- Zr$_{3}$SiC (space group R$\bar{3}$c): ML-r²SCAN E$_{form}$ -0.77 eV/atom